ML estimates for real and hypothetical materials (not simulated directly).

ML-r2SCAN+rVV10 gives SrY6ThON7 [P4/mmm] an interband ε2 (1.25 eV) of 1.23.
ML-r2SCAN meta-GGA predicts that beryllium dinitride (BeN2) [P2_1/c, no. 14] (calculated at 300 K) has an isochoric heat capacity of 2.53 MJ/(m³ K).
ML-r2SCAN+rVV10 gives RhSbTe [P213] a magnetic moment of 0.000 μB per atom.
ML-r2SCAN meta-GGA gives Ca9Mg10Al21Ag [Amm2, no. 38] a resistivity times mean free path along worst axis of 47.7 ×10⁻¹⁶ Ω m².
ML-r2SCAN meta-GGA predicts that Ca4SbPO [I4mm, no. 107] (calculated at 300 K) has a median free path (heat carriers) of 32.0 nm.
ML-r2SCAN+rVV10 shifted to the HSE06 gap predicts that Rb2BaYPaSe6 [P312, no. 149] has an onset of direct absorption at 1 per μm of 2.90 eV.
ML-r2SCAN meta-GGA predicts that Sc6GaIrN4 [P2_1/c, no. 14] has an interband ε2 (1.5 eV) of 14.8.
ML-r2SCAN+rVV10 with HSE06 band edges gives CrSi2(10-10) deposited on InGaSb2(100) [zincblende (110)] a conduction offset (film less substrate) of 1.15 eV.
ML-r2SCAN meta-GGA gives La3CuSe2 [C2/m] a rms Fermi velocity of 2.41 ×10⁵ m/s.
ML-r2SCAN meta-GGA gives Ca5MgAg4 [P4/mmm, no. 123] a cohesive energy of 2.55 eV/atom.
ML-r2SCAN meta-GGA predicts that Sr3Co(CN)3 [P6_3/m, no. 176] has a mean sound speed of 2.93 km/s.
ML-r2SCAN meta-GGA gives Ni16Ge15Sb [Pm] a cohesive energy of 4.46 eV/atom.
ML-r2SCAN+rVV10 shifted to the HSE06 gap predicts that Bi(NO3)(SeO3) [C2/c, no. 15] has a refractive index at long wavelengths of 1.97.
ML-r2SCAN meta-GGA gives AgHf2O4 [P2/m, no. 10] an elastic constant (C12) of 94 GPa.
ML-r2SCAN meta-GGA gives Ni9CuSb2 [P4/mmm, no. 123] a vibrational free energy (200 K) of 15.5 meV/atom.
ML-r2SCAN+rVV10 gives Ca2WO4 [C2/c, no. 15] (calculated at 300 K) an isochoric heat capacity of 2.49 MJ/(m³ K).
ML-r2SCAN meta-GGA gives ScCuSn [Pnma] an interband ε2 (2 eV) of 16.9.
ML-r2SCAN+rVV10 gives Si0.72K0.18Na0.06B0.04O1.62 glass (remark: a learned potential made the glass) a mean coordination of the cations of 4.53.
ML-r2SCAN meta-GGA predicts that indium trifluoride (InF3) [Cmcm, no. 63] has a strongest infrared line's intensity of 256 km/mol.
ML-r2SCAN+rVV10 gives Ta2TiO7 [C2/c, no. 15] a predicted least direct gap of 3.06 eV.
ML-r2SCAN meta-GGA predicts that CrPt4Pd [Cmmm, no. 65] has an elastic constant (C66) of 100.5 GPa.
ML-r2SCAN+rVV10 predicts that NaAgBi2S2Br4 [Cmcm, no. 63] has a distance to the next conduction band of 0.35 eV.
ML-r2SCAN+rVV10 predicts that Ba13GaCoPPt5 [Pmmm, no. 47] has a size of the spin polarisation at Fermi level of 2.8 %.
ML-r2SCAN with spin–orbit coupling gives Ta8V3Ga3Pb2O34 [P2_1, no. 4] a valence spin splitting of 1.32 meV.